Estimated by a model fitted to DFT

Task: estimate the surrogate r2SCAN+rVV10 result for orthorhombic Al4CO4(110) deposited on hexagonal BeO(0001)A.
Answer: separation work 1.74 J/m²